Surrogate-model predictions

{"compound": "P4/mmm MnPd(110) on Fm-3m TiN(100)", "method": "ML-estimated r²SCAN+rVV10", "work of interfacial separation [J/m²]": 1.79}
{"compound": "film of body-centered cubic Li(111) on tetragonal LaCuOSe(101)", "method": "ML-estimated r²SCAN+rVV10", "remark": "this method failed a lab check: work of separation", "work of interfacial separation [J/m²]": 1.13}
{"compound": "Pnnm NiSb2(101) on Fm-3m TiC(100)", "method": "ML-estimated r²SCAN+rVV10", "work of interfacial separation [J/m²]": 1.09}
{"compound": "film of orthorhombic LaOS(110) on orthorhombic CaBr2(100)", "method": "ML-estimated r²SCAN+rVV10", "work of interfacial separation [J/m²]": 0.56}
{"compound": "Pb(001) in contact with Li2O(110)", "method": "ML-estimated r²SCAN+rVV10", "remark": "this method failed a lab check: a work of adhesion's change between two substrates", "work of separation (WoS) [J/m²]": 0.46}
{"compound": "film of tetragonal Pt2Si(100) on tetragonal CsAgO(100)", "method": "ML-estimated r²SCAN+rVV10", "remark": "this method failed a lab check: work of separation", "work of interfacial separation [J/m²]": 1.36}
{"compound": "Fd-3m ZnRh2O4(110) on Fm-3m PbS(110)", "method": "ML-estimated r²SCAN+rVV10", "work of interfacial separation [J/m²]": 2.21}
{"compound": "NiAl(110) in contact with NiSi2(111)", "method": "ML-estimated r²SCAN+rVV10", "remark": "this method has passed no lab check, and failed one on pairs that react", "work of separation (WoS) [J/m²]": 2.47}
{"compound": "film of trigonal PtSe2(0001) on cubic LaTe(100)", "method": "ML-estimated r²SCAN+rVV10", "work of interfacial separation [J/m²]": 1.25}
{"compound": "film of orthorhombic ScSi(010) on tetragonal CoSn2(110)", "method": "ML-estimated r²SCAN+rVV10", "work of interfacial separation [J/m²]": 1.92}
{"compound": "film of delafossite PtCoO2(0001) on hcp Er(10-10)", "method": "ML-estimated r²SCAN+rVV10", "work of interfacial separation [J/m²]": 6.26}
{"compound": "film of face-centered cubic Al(111) on cubic HfN(100)", "method": "ML-estimated r²SCAN+rVV10", "work of interfacial separation [J/m²]": 1.84}
{"compound": "film of body-centered cubic Ta(100) on hexagonal GaN(10-10)", "method": "ML-estimated r²SCAN+rVV10", "remark": "this method failed a lab check: work of separation", "work of interfacial separation [J/m²]": 3.07}
{"compound": "P4/mmm TiAl(001) on Fm-3m NiSi2(110)", "method": "ML-estimated r²SCAN+rVV10", "work of interfacial separation [J/m²]": 4.07}
{"compound": "film of hexagonal V2AlC(0001) on cubic BaF2(111)", "method": "ML-estimated r²SCAN+rVV10", "remark": "this method failed a lab check: work of separation", "work of interfacial separation [J/m²]": 0.77}
{"compound": "film of cubic HfRu(111) on rhombohedral Sb(0001)", "method": "ML-estimated r²SCAN+rVV10", "work of interfacial separation [J/m²]": 3.04}